Estimates for ideal, clean interfaces

{"compound": "rhombohedral SrCN2(11-20) deposited on trigonal HfSe2(0001)", "method": "surrogate r2SCAN+rVV10", "interfacial work of separation [J m⁻²]": 0.4}
{"compound": "hexagonal La(0001) deposited on hexagonal Tm(0001)", "method": "surrogate r2SCAN+rVV10", "interfacial work of separation [J m⁻²]": 2.1}
{"compound": "orthorhombic CoB(001) deposited on cubic Cu2O(111)", "method": "surrogate r2SCAN+rVV10", "remark": "this method failed a lab check: work of separation", "interfacial work of separation [J m⁻²]": 2.9}
{"compound": "R-3m As(0001) on Fm-3m LiF(100)", "method": "surrogate r2SCAN+rVV10", "remark": "this method failed a lab check: work of separation", "interfacial work of separation [J m⁻²]": 0.2}
{"compound": "hexagonal TaGe2(0001) deposited on orthorhombic TaNi3(100)", "method": "surrogate r2SCAN+rVV10", "interfacial work of separation [J m⁻²]": 4.2}
{"compound": "C2/m Pt3Si(11-1) on R-3m Y2C(0001)", "method": "surrogate r2SCAN+rVV10", "interfacial work of separation [J m⁻²]": 3.8}
{"compound": "R-3m RbLaO2(10-14) on Fd-3m La2Sn2O7(100)", "method": "surrogate r2SCAN+rVV10", "interfacial work of separation [J m⁻²]": 1.4}
{"compound": "tetragonal TaRu(101) deposited on tetragonal Cu2CdGeTe4(110)", "method": "surrogate r2SCAN+rVV10", "remark": "this method failed a lab check: work of separation", "interfacial work of separation [J m⁻²]": 2.4}
{"compound": "Fm-3m KH(100) on Fm-3m LiF(100)", "method": "surrogate r2SCAN+rVV10", "interfacial work of separation [J m⁻²]": 0.2}
{"compound": "rhombohedral RbSmS2(0001) deposited on hexagonal Na3As(0001)", "method": "surrogate r2SCAN+rVV10", "interfacial work of separation [J m⁻²]": 0.6}
{"compound": "hexagonal YCo5(0001) deposited on rhombohedral SnSb2Te4(0001)", "method": "surrogate r2SCAN+rVV10", "remark": "this method failed a lab check: work of separation", "interfacial work of separation [J m⁻²]": 1.6}
{"compound": "tetragonal AgGaTe2(101) deposited on orthorhombic BaZnF4(110)", "method": "surrogate r2SCAN+rVV10", "interfacial work of separation [J m⁻²]": 0.5}
{"compound": "P-4m2 AlInAs2(100) [zincblende (110)] on P-43n Ag3PO4(110)", "method": "surrogate r2SCAN+rVV10", "interfacial work of separation [J m⁻²]": 1.7}
{"compound": "hexagonal CdS(10-10) deposited on rhombohedral NaHoS2(10-14)", "method": "surrogate r2SCAN+rVV10", "interfacial work of separation [J m⁻²]": 0.5}
{"compound": "RuO2(100) (rutile structure)/Ru(0001) interface", "method": "surrogate r2SCAN+rVV10", "remark": "this method has passed no lab check, and failed one on pairs that react", "interfacial work of separation [J m⁻²]": 2.9}
{"compound": "YVO4(110) (zircon structure)/Bi(0001) interface", "method": "surrogate r2SCAN+rVV10", "remark": "this method failed a lab check: a work of adhesion's change between two substrates", "interfacial work of separation [J m⁻²]": 0.3}
{"compound": "monoclinic MgWO4(010) deposited on tetragonal SnO2(100)", "method": "surrogate r2SCAN+rVV10", "interfacial work of separation [J m⁻²]": 0.6}
{"compound": "cubic LuMg(100) deposited on hexagonal PdTe(0001)", "method": "surrogate r2SCAN+rVV10", "interfacial work of separation [J m⁻²]": 4}
{"compound": "tetragonal AgLaOS(001) deposited on cubic RbF(100)", "method": "surrogate r2SCAN+rVV10", "interfacial work of separation [J m⁻²]": 0.8}
{"compound": "cubic Nb3Ge(100) deposited on orthorhombic PtGe(001)", "method": "surrogate r2SCAN+rVV10", "interfacial work of separation [J m⁻²]": 3.5}
{"compound": "monoclinic NbSe3(001) deposited on tetragonal K2PtCl4(001)", "method": "surrogate r2SCAN+rVV10", "remark": "this method failed a lab check: work of separation", "interfacial work of separation [J m⁻²]": 0.2}
{"compound": "P6/mmm YbSi2(11-21) on Ibam SiSe2(110)", "method": "surrogate r2SCAN+rVV10", "remark": "this method failed a lab check: work of separation", "interfacial work of separation [J m⁻²]": 0.6}
{"compound": "tetragonal Ni3P(110) deposited on rhombohedral Sb(0001)", "method": "surrogate r2SCAN+rVV10", "interfacial work of separation [J m⁻²]": 1.2}
{"compound": "Fm-3m Au(111) on Fddd TiGe2(111)", "method": "surrogate r2SCAN+rVV10", "interfacial work of separation [J m⁻²]": 1.6}